Predictions of a model fitted to DFT for known or invented materials (not simulated directly)

Calculations on Ga2O2(SeO3) in Pbcm with ML-r2SCAN and r2SCAN+rVV10 yield an electronic permittivity of 3.7.
Calculations on Ba₃PO₂N₂H in Cmmm with ML-HSE06 yield an electronic permittivity of 4.1.
With ML-r2SCAN, we obtain for AgBiOSe in P4/nmm an electronic permittivity by r2SCAN of 11.
Calculations on K₂Ba₂(O₂)₃ in I2₁3 with ML-r2SCAN yield an electronic permittivity of 2.9.
With ML-r2SCAN, we obtain for CdAlBiTe in Pca21 an electronic permittivity of 11.
With ML-r2SCAN, we obtain for Mg₅Cd₂O₇ in R3̄m an electronic permittivity by r2SCAN of 3.7.
With ML-HSE06, we obtain for Cs2Se in Fm-3m an electronic permittivity of 3.4.
Calculations on Sr₃BPS₇ in Pnma with ML-HSE06 yield an electronic permittivity of 4.4.
With ML-HSE06, we obtain for Ba6TeS5 in C2/m an electronic permittivity of 4.5.
With ML-r2SCAN, we obtain for TaGaO₂Br₄ in I4mm an electronic permittivity by r2SCAN of 4.0.
With ML-r2SCAN, we obtain for Ca2SiS4 in P21 an electronic permittivity by r2SCAN of 4.7.
With ML-r2SCAN+rVV10 and HSE06, we obtain for C₁₄H₁₄CoZr₂O₈ in Pmn2₁ an electronic permittivity of 2.9.
With ML-HSE06, we obtain for PrAlO₄ in Pm an electronic permittivity of 3.5.
Calculations on Ca₄CrGa₆TeO₁₈ in C2/m with ML-HSE06 yield an electronic permittivity of 3.6.
Calculations on Re4Ge7 in P-4c2 with ML-r2SCAN yield an electronic permittivity by r2SCAN of 24.
Calculations on Ca₃GeO₅ in P4/ncc with ML-HSE06 yield an electronic permittivity of 3.1.
Calculations on V4Cr2As8Pd10O45 in P1 with ML-r2SCAN+U and HSE06 yield an electronic permittivity of 5.6.
With ML-HSE06, we obtain for Ca₂HfTiN₄ in Cmc2₁ an electronic permittivity of 6.4.
With ML-r2SCAN, we obtain for In4AgP2O12 in P21/c an electronic permittivity of 4.2.
Calculations on RbNb3O8 in Ia-3 with ML-HSE06 yield an electronic permittivity of 4.3.
Calculations on Ba₂YAgSb₂S₇ in Cc with ML-HSE06 yield an electronic permittivity of 6.5.
Calculations on Ba3CaH2S3 in P1 with ML-HSE06 yield an electronic permittivity of 4.3.
With ML-r2SCAN and r2SCAN+rVV10, we obtain for PdSnSeS₂ in P1 an electronic permittivity of 9.
With ML-r2SCAN, we obtain for CaCuSeF in P4/nmm an electronic permittivity by r2SCAN of 5.6.